Surrogate-model predictions

compound & functional & remark & result \\
\hline
orthorhombic Fe3Al2Si4 (010) on a tetragonal MoO2 (100) substrate & ML-predicted r2SCAN+rVV10 & - & work of interfacial separation 2.19 J/m2 \\
body-centered tetragonal In (001) on a rhombohedral Bi2GeTe4 (0001) substrate & ML-predicted r2SCAN+rVV10 & this method failed a lab check: work of separation & work of interfacial separation 0.41 J/m2 \\
rhombohedral Pt2Te3 (0001) on a C15 HfMo2 (111) substrate & ML-predicted r2SCAN+rVV10 & - & work of interfacial separation 2.34 J/m2 \\
orthorhombic NbB (001) on a L12 Ni3Si (111) substrate & ML-predicted r2SCAN+rVV10 & - & work of interfacial separation 4.39 J/m2 \\
C15 YNi2 (111) on a cubic VH2 (111) substrate & ML-predicted r2SCAN+rVV10 & - & work of interfacial separation 2.62 J/m2 \\
hexagonal Dy (10-10) on a hexagonal WC (10-11) substrate & ML-predicted r2SCAN+rVV10 & - & work of interfacial separation 3.6 J/m2 \\
cubic KZnF3 (110) on a tetragonal K2HgO2 (001) substrate & ML-predicted r2SCAN+rVV10 & - & work of interfacial separation 0.32 J/m2 \\
L12 VIr3 (100) on a rhombohedral LiRhO2 (10-14) substrate & ML-predicted r2SCAN+rVV10 & this method failed a lab check: work of separation & work of interfacial separation 3.31 J/m2 \\
Fm-3m Ni(100) on Fm-3m NaH(100) & ML-predicted r2SCAN+rVV10 & this method failed a lab check: work of separation & work of interfacial separation 1.51 J/m2 \\
tetragonal Co2B (101) on a rhombohedral RbTmS2 (10-11) substrate & ML-predicted r2SCAN+rVV10 & this method failed a lab check: work of separation & work of interfacial separation 1.11 J/m2 \\
rhombohedral B13C2 (0001) on a hexagonal Tc (10-11) substrate & ML-predicted r2SCAN+rVV10 & - & work of interfacial separation 5.14 J/m2 \\
cubic AuZn (100) on a tetragonal TmOI (001) substrate & ML-predicted r2SCAN+rVV10 & this method failed a lab check: work of separation & work of interfacial separation 0.57 J/m2 \\
hexagonal ZrB2 (11-20) on a trigonal SrMg2N2 (10-11) substrate & ML-predicted r2SCAN+rVV10 & this method failed a lab check: work of separation & work of interfacial separation 1.9 J/m2 \\
Fe(110) on YAlO3(010) (orthorhombic perovskite structure) & ML-predicted r2SCAN+rVV10 & this method failed a lab check: a work of adhesion's change between two substrates & work of separation (WoS) 2.34 J/m2 \\
Ba(110) on LiAlO2(100) (γ-LiAlO2 structure) & ML-predicted r2SCAN+rVV10 & this method failed a lab check: a work of adhesion's change between two substrates & work of separation (WoS) 0.35 J/m2 \\
Im-3m Ta(110) on R-3 CrI3(0001) & ML-predicted r2SCAN+rVV10 & this method failed a lab check: work of separation & work of interfacial separation 1.25 J/m2 \\